Surrogate-model predictions for real and hypothetical materials

crystal & symmetry & case & method & result \\
\hline
tetragonal lutetium platinum bismuth antimonide Lu$_2$Pt$_2$BiSb & I-42d & (001) slab & ML-r2SCAN+rVV10 & specific surface energy 1.45 J m⁻² \\
monoclinic Cs$_3$Ba$_4$CdAg$_3$Cl$_{16}$ & P2$_1$/m & - & ML-r2SCAN+rVV10 & hole effective mass 3.7 m_e \\